Estimates, from a fitted model

For each compound: ML-estimated Debye temperature Θ_D [K]; ML-estimated indentation hardness [GPa]; ML-estimated volume per atom [Å³]; ML-estimated enthalpy of formation [eV/atom]
La0.99Ga0.01Cu0.4Se2: 240, 2.84, 24.8, -1.77
ZnSnMoAs4: 250, 4.28, 22.4, -0.18
AlSn2Au: 200, 2.18, 22.1, -0.19
cubic LuIr3 (No. 221): 250, 4.91, 16.10, -0.58
ZrScTaMnV: 280, 5.1, 18.04, -0.11
ZrTiVNiW: 290, 6.9, 15.92, -0.23
Ru3NiAs8: 410, 8.7, 16.60, -0.34
BaGe12Cl4: 230, 2.69, 24.2, -0.53
MoN2: 740, 23.9, 9.72, -0.25
Li0.88Nb3O0.12N3.88: 570, 19.4, 10.19, -1.29
Sr3CaRu4O12: 440, 11.3, 11.98, -2.08
CuClLaCo2O7: 340, 4.76, 13.03, -1.55
Sr3Si4Se6: 250, 2.76, 26.3, -1.21
Os4CoPB2: 340, 13.6, 11.30, -0.21
Ba6K2As2Ru2O17: 310, 5.1, 16.12, -2.33
Al2Tm5Ru3: 230, 5.1, 20.6, -0.57
Ba2ZnGa2Se2O2: 240, 3.37, 21.2, -1.78
Ca2Mg4BSb5: 250, 2.83, 26.5, -0.58
LaAgAl4Si2: 390, 4.78, 19.80, -0.39
LaHfSb: 210, 3.73, 27.3, -0.91
Eu5Ir19P12: 260, 9.4, 15.90, -0.77
NdGe7Au3: 230, 3.80, 19.55, -0.26
CdDy4As4S: 260, 4.13, 24.2, -1.47
NiSiP2: 480, 10.0, 14.98, -0.39
Sr6EuCr2Co2N8: 330, 6.0, 17.11, -0.91
BaPr2PbO5: 300, 4.79, 17.32, -2.94
HoCu4Pb: 260, 3.16, 16.10, -0.25
Zr2Fe2O7: 560, 9.8, 11.17, -2.81
Hf0.91Ta0.09: 190, 2.41, 22.0, -0.05
LaNi2B2: 380, 9.3, 13.54, -0.48
Hf3FeGe3B2C2: 380, 9.7, 12.91, -0.60
PrNiGa2: 300, 4.46, 19.21, -0.67